Rough figures, taken from calculations and perturbed at random

Within approximate HSE06, Ge on Al's site next to Y on Al's site in α-Al2O3 is found to have a position of the +1/-1 level above the VBM of 5.6 eV.
Within approximate HSE06, a complex of substitutional F on the C site and substitutional vanadium on the Si site in 4H-CSi (remark: at or just beyond a band edge in HSE06) is found to have a (-1/-2) level relative to the valence band maximum of 3.06 eV.
A La_Hf substitution next to the O vacancy in hafnon (HfSiO4) was studied in approximate HSE06, where its -1/-2 thermodynamic level (from VBM) equals 6.96 eV.
Hf at a site normally held by Al adjacent to the V_N defect in wurtzite AlN was studied in approximate HSE06, where its ε(+2/+1) referenced to the valence band edge equals 2.74 eV.
W on In's site next to a vacancy of Ga in InGaZnO4 [P2/m] (an ordered alloy) was studied in approximate HSE06 (remark: W_In–v_Ga can rearrange into a lower defect), where its energy of the +2/+1 transition above the valence band top equals 0.87 eV.
Within approximate HSE06, one Sr atom in place of a host Zr atom as a nearest neighbour of one N atom in place of a host O atom in monoclinic ZrO2 (remark: N_O–Sr_Zr(0) has rearranged away from the named sites; the host may rearrange around N_O–Sr_Zr(0)) is found to have a transition level above valence band (0/-1) of 2.64 eV.
Within approximate HSE06, the N_S substitutional defect adjacent to one Ta atom in place of a host W atom in bulk 2H-WS2 is found to have a 0/-1 charge-state transition energy above the VBM of 0.76 eV.
Within approximate HSE06, N substituting for O and the N_O substitutional defect on neighbouring sites in cuprite Cu2O is found to have a (0/-1) level measured from the valence band maximum of 0.99 eV.
Within approximate HSE06, an extra H atom between lattice sites directly beside a single Na atom replacing Sn in alpha-SnO [P4/nmm] (remark: at or just beyond a band edge in HSE06) is found to have a ε(0/-2) above the valence band maximum of 0.31 eV.
Within approximate HSE06, a nitrogen interstitial beside a niobium atom occupying a hafnium site in monoclinic HfO2 (remark: Nb_Hf–N_i(-3) can rearrange into a lower defect; Nb_Hf–N_i can rearrange into a lower defect) is found to have an energy of the -3/-4 transition above the valence band top of 5.34 eV.
Within approximate HSE06, C at a N site in cubic BN is found to have a transition level for +1/0 relative to the VBM of 0.35 eV.
Within approximate HSE06, a nearest-neighbor pair of silicon at an indium site and phosphorus at an indium site in zinc-blende InP [F-43m] is found to have a ε(+2/+1) referenced to the valence band edge of 0.13 eV.
The Ge-on-La substitution paired with N substituting for O at nearest-neighbour distance in hexagonal La2O3 was studied in approximate HSE06 (remark: Ge_La–N_O(+5) may not be converged), where its thermodynamic charge transition level (+5/+3) from the valence band equals 1.86 eV.
Ca on Ga's site next to Sc on Ga's site in wurtzite GaN was studied in approximate HSE06, where its thermodynamic +1/0 level above the valence band equals 0.55 eV.
Within approximate HSE06, the first-neighbour pair formed by the C_N substitutional defect and one O atom in an interstitial position in β-Si3N4 (remark: the host may rearrange around C_N–O_i(-3)) is found to have a transition level above valence band (-1/-3) of 4.37 eV.
Within approximate HSE06, a vacant Ca site in fluorite CaF2 is found to have a thermodynamic charge transition level (-1/-2) from the valence band of 2.07 eV.
Within approximate HSE06, Ca replacing a Ga atom paired with a Sn_Ga substitution in beta-Ga2O3 [C2/m] is found to have a (+1/0) level measured from the valence band maximum of 0.54 eV.
Within approximate HSE06, the 1NN complex of a single Al atom replacing Zr with substitutional F on the O site in HfZrO4 [Pc] (an ordered alloy) is found to have a ε(+1/0) referenced to the valence band edge of 0.17 eV.
Si substituting for Y with Si at a site normally held by Y as its nearest neighbour in cubic Y2O3 [Ia-3] was studied in approximate HSE06 (remark: the host may rearrange around Si_Y–Si_Y(+4)), where its transition level above valence band (+4/+3) equals 0.24 eV.
The 1NN complex of the N_O substitutional defect with N substituting for O in rock-salt MgO was studied in approximate HSE06 (remark: N_O–N_O(+4) may not be converged), where its thermodynamic charge transition level (+4/+3) from the valence band equals 0.76 eV.